Machine-learning estimates, not calculations

Substitutional K on the Si sublattice beside Be replacing a Si atom in β-Si3N4 was studied in surrogate HSE06, where its binding energy of the -2 complex equals 1.31 eV. Tin on the magnesium site beside barium substituting for magnesium in rock-salt MgO was studied in ML-predicted HSE06, where its stabilization energy of the pair in Ba_Mg(0) + Sn_Mg(-1) → Ba_Mg–Sn_Mg(-1) equals 0.23 eV. Within surrogate HSE06, the Na_Ga-Y_Ga complex in β-Ga2O3 is found to have a fixed-charge binding energy (q = -2) of 0.08 eV. A C_i interstitial beside Se replacing an As atom in CuAu-I ordered InGaAs2 [P-4m2] (an ordered alloy) was studied in ML-predicted HSE06, where its binding energy (positive if they attract) (between neutral defects) equals 0.27 eV.